Surrogate-model predictions (not first-principles results).

formula  symmetry  case  theory  remark  result
CuScSi2  P1  -  ML-r2SCAN  -  estimated band gap 0.0 eV
Al3F12Fr2Li  R-3m  vacancy on the F sublattice (V_{F})  ML-r²SCAN with HSE06 band edges  further charges may be stable  transition level above valence band (0/-1) 8.3 eV
Am2PdC2O7  P-1  -  ML-r2SCAN  -  estimated band gap 0.2 eV
fcc Au  -  dilute solid solution of silicon  ML-r2SCAN  -  heat of solution from its element 1.0 eV